Estimated by a model fitted to DFT

hafnon (HfSiO4), Sb_Hf–Ti_Hf pair by estimated HSE06 -> Eb ((Sb_Hf–Ti_Hf) (q = -3) from Sb_Hf (q = -1) + Ti_Hf (q = -2), energy cost of separating the pair) -0.27 eV
bixbyite In2O3 in Ia-3, Hf on In's site next to interstitial Cu by surrogate HSE06 -> Eb ((Hf_In–Cu_i) (q = +2) from Hf_In (q = +1) + Cu_i (q = +1), energy cost of separating the pair) -0.25 eV
C-type Y2O3, Ca_Y–Cl_O pair by surrogate HSE06 (remark: shallow levels aren't counted) -> (+1/0) donor level above the valence band 0.63 eV
HfO2 in Pca21, Nb_Hf–Re_Hf pair by ML-estimated HSE06 -> Eb ((Nb_Hf–Re_Hf) (q = -8) from Nb_Hf (q = -3) + Re_Hf (q = -5), energy cost of separating the pair) -1.05 eV
4H-SiC, Fe_i–H_i pair by ML-predicted HSE06 (remark: shallow levels aren't counted) -> (0/−1) acceptor level above the valence band 2.97 eV
rhombohedral LaAlO3 in R-3c, B on Al's site next to interstitial Ni by estimated HSE06 -> Eb ((B_Al–Ni_i) (q = +1) from B_Al (q = 0) + Ni_i (q = +1), energy cost of separating the pair) 0.88 eV
2H-MoS2 in P63/mmc, In on Mo's site next to In on Mo's site by ML-HSE06 -> Eb (n-type limit, EF = Ec, energy cost of separating the pair) -1.38 eV
zinc blende ZnSe, C_i–N_i pair by estimated HSE06 (remark: shallow levels aren't counted) -> (0/−1) acceptor level above the valence band 1.45 eV
α-quartz SiO2, zirconium diffusing interstitially, charge state +1 by ML-predicted r2SCAN -> migration barrier 0.58 eV
α-Al2O3, As_O–Ti_Al pair by estimated HSE06 -> Eb (p-type limit, EF = Ev, energy cost of separating the pair) -1.6 eV
cubic GaAs, C_As–Cl_i pair by ML-HSE06 -> Eb ((C_As–Cl_i) (q = -1) from C_As (q = -1) + Cl_i (q = 0), energy cost of separating the pair) 0.45 eV
rhombohedral TaLiO3, selenium diffusing interstitially, charge state +6 by surrogate r2SCAN -> migration barrier 3.61 eV